Formula, Symmetry, Case, Functional, ΔEf [eV]
O13C3N12, P-6, "neutral N vacancy, N-rich", ML-r2SCAN meta-GGA, 0.46
WCr2Ni3In3, Pmmm, "neutral Ni vacancy, Ni-rich", ML-r2SCAN meta-GGA, 0.95
Sr3ScNb2O9, P-3m1, "neutral Sr vacancy, Sr-rich", ML-r2SCAN meta-GGA, 2.55
cubic intermetallic PtMg, Pm-3m, "neutral Mg-site vacancy, μ_Mg at the Mg-rich limit", ML-r2SCAN meta-GGA, 2.58